SrMgNi9P3 (space group I4mm) by ML-r2SCAN -> sunlight absorbed by an opaque piece 39.2 %
Au12Sr (space group I4/mmm, No. 139) by ML-r2SCAN -> sunlight absorbed by an opaque piece 29.9 %
Cr2NdNi6 (space group Immm, No. 71) by ML-r2SCAN -> sunlight absorbed by an opaque piece 37.5 %
Sc4Zn3Ga (space group R-3m) by ML-r2SCAN -> sunlight absorbed by an opaque piece 47.7 %
Y2Cr2Ga3BAu2 (space group Cmmm) by ML-r2SCAN -> sunlight absorbed by an opaque piece 45.5 %
Cu4Ge4Sc2Y (space group Immm, No. 71) by ML-r2SCAN -> sunlight absorbed by an opaque piece 50.1 %
Ta4NPt (space group R3) by ML-r2SCAN -> sunlight absorbed by an opaque piece 41.6 %
Ga5Si (space group P2/m, No. 10) by ML-r2SCAN -> sunlight absorbed by an opaque piece 18.4 %
Mg3MoSc3W2 (space group P4/nmm, No. 129) by ML-r²SCAN+rVV10 -> sunlight absorbed by an opaque piece 38.9 %
AgCo7HfLa (space group Pmma, No. 51) by ML-r2SCAN -> sunlight absorbed by an opaque piece 37.7 %
CuSi3Sr2 (space group Fmmm, No. 69) by ML-r2SCAN -> sunlight absorbed by an opaque piece 59.9 %
AlSc3Zn8 (space group R3m, No. 160) by ML-r2SCAN -> sunlight absorbed by an opaque piece 35.1 %
Ba6InMg2 (space group Fmmm, No. 69) by ML-r2SCAN -> sunlight absorbed by an opaque piece 43.5 %
Ba6IrSr2 (space group P-3m1, No. 164) by ML-r2SCAN -> sunlight absorbed by an opaque piece 46.2 %
FeIr2Sc8 (space group C2/m, No. 12) by ML-r2SCAN -> sunlight absorbed by an opaque piece 48.1 %
AlInNb3Sn2 (space group I4mm, No. 107) by ML-r2SCAN -> sunlight absorbed by an opaque piece 47.4 %